We used a machine-learned model to estimate what the named method would give for every value below; these are not calculations or measurements. Some random noise has been added.

Modelling one Si atom in place of a host Al atom and substitutional vanadium on the Al site on neighbouring sites in α-Al2O3 with surrogate HSE06, one finds that the neutral-state binding energy is 1.04 eV.
System: a single Si atom replacing B and Bi on the B sublattice in adjacent positions in the BN (F-43m) lattice; functional: surrogate HSE06; neutral binding energy (referenced to the two isolated neutral defects, positive if pairing is favoured): 0.61 eV.
The surrogate HSE06 result for the binding energy of one Ru atom adsorbed on the sheet trapped at an empty Te lattice site in monolayer MoTe2 (remark: all defects neutral) is 1.45 eV.
If you need the pairing energy (isolated neutral defects minus neutral pair, positive if bound) for a pair of adjacent defects in AlAs (F-43m) comprising the Ga-on-Al substitution and Cd substituting for Al, surrogate HSE06 gives 0.4 eV.
With exchange and correlation described by surrogate HSE06, the binding energy (drop in energy from two distant neutral defects to one neutral pair) for the 1NN complex of the Se_S substitutional defect with a single O interstitial in ZnS (F-43m) is 0.40 eV.
The value we adopt for the surrogate HSE06 pair binding energy (neutral charge states, negative if unbound) of litharge-type SnO containing In occupying one Sn site and the Cl_i defect as nearest neighbours is 1.4 eV.
In the surrogate HSE06 description of the 1NN complex of one Sc atom in an interstitial position with the Se-on-N substitution in GaN, the pair stabilization energy (energy saved by combining two neutral defects into a neutral complex) is -0.4 eV.
Property: pairwise binding energy; system: the Cd_Ge substitutional defect adjacent to a vacancy left by a missing O atom in rutile GeO2 (remark: all defects neutral); surrogate HSE06 value: about 4.06 eV.
